Estimated by a model fitted to DFT

Crystal  Functional  Remark  Work of separation [J/m²]
MgPd(111) deposited on Hf5Ge3(0001)  estimated r2SCAN+rVV10  -  3.85
Fd-3m TiW(110) [bcc (110)] on Fm-3m BaF2(110)  estimated r2SCAN+rVV10  this method failed a lab check: work of separation  1.01
lutetium niobate (010) deposited on rubidium tetrafluoroaluminate (001)  estimated r2SCAN+rVV10  -  0.21
AuSn(0001) deposited on Zr3AlN(001)  estimated r2SCAN+rVV10  -  2.99